These calculated values have been blurred a little, so none is exact

approximate HSE06 hybrid DFT predicts that Be on Si's site next to F on C's site in 4H-SiC [P63mc] has a (+1/-1) charge transition level below the CBM of 0.94 eV.

approximate HSE06 hybrid DFT predicts that C on O's site next to Zr on Al's site in α-Al2O3 [R-3c] has an Eb (> 0 is attractive) for (C(O)–Zr(Al))^{+3} from C(O)^{+2} + Zr(Al)^{+1} of -0.29 eV.